ML-DFT (r2SCAN) gives Cu3Co16MnU16Mg4 (Cmmm, #65) a spontaneous magnetization of 0.18 T.
ML-DFT (r2SCAN) gives Zn4Si24Ag3 (R3) an ε″ (interband, 1 eV) of 7.
ML-r2SCAN+rVV10 predicts that the interface between Ca(111) and TaN-terminated Ta2N(11−21) (ε-Fe2N type) (remark: this method failed a lab check) has an equilibrium contact angle of 0 °.
ML-DFT (r2SCAN) gives FeMn3B12 (I4/mmm, #139) a spontaneous magnetization of 0.00 T.
ML-DFT (r2SCAN) gives Bi2TeS5 (Pmmn, #59) (T = 300 K) a phonon thermal conductivity (κph) of 1.1 W/m-K.
ML-DFT (r2SCAN) gives Os5HfBa2B2 (P4/mbm, #127) a density of states at the Fermi energy of 0.7 per eV per atom.
ML-DFT (r2SCAN) predicts that ReMoW (P3m1, #156) has an ε″ (interband, 1 eV) of 34.
ML-r2SCAN+U gives CrSrP2O7 (Cc, #9) a maximum atomic magnetic moment μ_max of 3.1 μB.